Machine-learning estimates, not calculations

crystal & system & method & remark & result \\
\hline
SnO2 & Fe atom at an interstitial site [+2], rutile & surrogate r2SCAN & - & migration barrier 0.64 eV \\
baddeleyite (ZrO2) & Ba_Zr-Nb_Zr complex & estimated HSE06 & shallow levels aren't counted & thermodynamic +1/-1 level above the valence band 1.43 eV \\